{"formula": "C₇H₈ClNOZn", "sg": "P2₁2₁2₁, no. 19", "xc": "ML-r²SCAN+rVV10", "bulk modulus [GPa]": 14.2}
{"formula": "BiCo4Ga3", "sg": "R-3m", "xc": "ML-r2SCAN", "bulk modulus [GPa]": 108}
{"formula": "Rh₂TbGe₂", "sg": "I4/mmm, no. 139", "xc": "ML-r2SCAN", "bulk modulus [GPa]": 147}
{"formula": "Co₂Fe₃YB₃", "sg": "Cm, no. 8", "xc": "ML-r2SCAN", "bulk modulus [GPa]": 184}
{"formula": "LaCa₃O₄", "sg": "C2/m, no. 12", "xc": "ML-r2SCAN", "bulk modulus [GPa]": 116}
{"formula": "ZrGa2Ag4Se8", "sg": "Pmna", "xc": "ML-r2SCAN", "bulk modulus [GPa]": 46.2}
{"formula": "Fe₄Y₃LaSi₄", "sg": "P4mm, no. 99", "xc": "ML-r2SCAN", "bulk modulus [GPa]": 73}
{"formula": "MgSiO3", "sg": "C2/m", "xc": "ML-r2SCAN", "bulk modulus [GPa]": 141}
{"formula": "AlMg₂SbN₄", "sg": "Pc, no. 7", "xc": "ML-r²SCAN+rVV10", "bulk modulus [GPa]": 150}
{"formula": "Rh₅NbZr₆", "sg": "Immm, no. 71", "xc": "ML-r2SCAN", "bulk modulus [GPa]": 168}
{"formula": "Rh₅YSi₂", "sg": "Fmmm, no. 69", "xc": "ML-r2SCAN", "bulk modulus [GPa]": 188}
{"formula": "GaAl5O9", "sg": "Cmcm", "xc": "ML-r2SCAN", "bulk modulus [GPa]": 229}
{"formula": "LaS₂H₂Br", "sg": "P2₁/m, no. 11", "xc": "ML-r²SCAN+rVV10", "bulk modulus [GPa]": 27.1}
{"formula": "Sn₂Sr₂Te₃Se₃", "sg": "C2/m, no. 12", "xc": "ML-r²SCAN+rVV10", "bulk modulus [GPa]": 28.6}
{"formula": "Ga₄Cu₃CaY₂", "sg": "P4̄m2, no. 115", "xc": "ML-r2SCAN", "bulk modulus [GPa]": 80}
{"formula": "CaMnAg6Ge5", "sg": "P6422", "xc": "ML-r2SCAN", "bulk modulus [GPa]": 81}